{"formula": "LiZnBi₃TeSe₅", "sg": "P1, #1", "xc": "ML-r²SCAN+rVV10", "formation energy with SOC [eV atom⁻¹]": -0.50}
{"formula": "WNi5Rh2", "sg": "C2/m", "xc": "ML-r2SCAN", "formation energy with SOC [eV atom⁻¹]": -0.04}
{"formula": "Ca₂TaRh₃Si₄", "sg": "P4̄m2, #115", "xc": "ML-r2SCAN", "formation energy with SOC [eV atom⁻¹]": -0.76}
{"formula": "Li₂LaBSe₄", "sg": "I4̄2m, #121", "xc": "ML-r2SCAN", "formation energy with SOC [eV atom⁻¹]": -1.32}
{"formula": "Ba2IrIn6", "sg": "P-3m1", "xc": "ML-r2SCAN", "formation energy with SOC [eV atom⁻¹]": -0.43}
{"formula": "AlCoTaHg₆", "sg": "P4₂nm, #102", "xc": "ML-r²SCAN+U", "formation energy with SOC [eV atom⁻¹]": 0.12}
{"formula": "BaGa4Al3", "sg": "P4/mmm", "xc": "ML-r2SCAN", "formation energy with SOC [eV atom⁻¹]": -0.26}
{"formula": "PaO2(OH)", "sg": "Fdd2", "xc": "ML-r2SCAN", "formation energy with SOC [eV atom⁻¹]": -2.91}